Surrogate-model predictions

YbIn(100) on a Pt3Si(10-1) substrate by surrogate r²SCAN+rVV10 => ideal work of separation (W_sep) 3.33 J m-2
CrB-type TaB(101) covered by Ga(010) by surrogate r²SCAN+rVV10 (remark: this method has passed no lab check, and failed one on pairs that react) => separation work 2.85 J m-2
molybdenum disilicide-type WSi2(001) covered by La(001) by surrogate r²SCAN+rVV10 (remark: this method has passed no lab check, and failed one on pairs that react) => separation work 3.28 J m-2
MgPd(110) on an IrO2(101) substrate by surrogate r²SCAN+rVV10 => ideal work of separation (W_sep) 2.81 J m-2